Surrogate-model predictions

With ML-predicted r²SCAN+rVV10, we obtain for In(101) on Zr-ended Zr2SnC(0001) (211 MAX structure) (remark: this method has passed no lab check, and failed one on pairs that react) a work of separation of 3.13 J/m².
Calculations on the Rh(001)/CaO(001) interface with ML-predicted r²SCAN+rVV10 (remark: this method failed a lab check: a work of adhesion's change between two substrates) yield a work of separation of 1.22 J/m².
With ML-predicted r²SCAN+rVV10, we obtain for RuB2(001) (Pmmn) deposited on Cd(10-10) (P6_3/mmc) a work of separation of 2.94 J/m².
Calculations on YPd3(100) (Pm-3m) deposited on RbLaS2(10-14) (R-3m) with ML-predicted r²SCAN+rVV10 (remark: this method failed a lab check: work of separation) yield a work of separation of 1.25 J/m².
Calculations on Pnma IrGe(011) on P63/mmc Er(10-10) with ML-predicted r²SCAN+rVV10 yield a work of separation of 4.23 J/m².
Calculations on the Os(0001)/Sr-terminated SrZrO3(101) interface with ML-predicted r²SCAN+rVV10 (remark: this method failed a lab check: a work of adhesion's change between two substrates) yield a work of separation of 0.92 J/m².
Calculations on BaHI(001) (P4/nmm) deposited on LaN(100) (Fm-3m) with ML-predicted r²SCAN+rVV10 yield a work of separation of 0.26 J/m².
With ML-predicted r²SCAN+rVV10, we obtain for Nb5Si3(100) (I4/mcm) deposited on NbP(001) (I4_1md) a work of separation of 4.34 J/m².